Estimates, from a fitted model

# ML-estimated C_11 [GPa]; ML-estimated isotropic shear modulus [GPa]; ML-estimated formation enthalpy [eV atom⁻¹]; ML-estimated average atomic volume [Å^3]
VDyS4 (I41/amd) | 106 23.1 -1.42 22.2
Mg3Ga2Si3O12 | 279 85 -2.97 9.68
Mn2Ge9Mo2N16 | 272 78 -0.30 12.41
In5CoEr | 136 39.9 -0.30 21.8
NbErO4 | 272 67 -3.46 12.15
Ti0.17Ni1.83 | 287 84 -0.17 11.20
Al3BaBrF10 | 110 31.5 -3.77 14.40
PdSm4Ba2S10 | 99 33.0 -2.09 23.6
Tl10Mn6O23 | 161 40.7 -1.35 12.99
CsKCl2 | 37.9 8.5 -2.28 34.9
SrLa5Sn6 | 95 30.1 -0.84 31.5
CeNi2O2C | 270 62 -1.56 12.16
Co2LuB2C | 319 82 -0.49 10.46
AlCa | 57 24.2 -0.30 26.8
InO | 113 28.6 -1.59 17.51
MgBrF | 99 23.9 -2.82 18.67
TbNb0.2Ti0.8O3 (Pm-3m) | 300 73 -3.54 11.89
Mn0.22Rh0.78 | 325 119 -0.17 13.78
Ba0.2Sr0.8Te | 74 21.4 -1.98 37.8
Al6YCe2 | 154 49.5 -0.54 21.2
Cd3MnEu2Te7 | 57 14.9 -0.91 32.4
La3Sb7 | 98 28.7 -0.91 30.0
GaCo2O4 | 291 80 -1.69 9.80
Ti0.4Si0.6O2 | 216 68 -3.17 11.91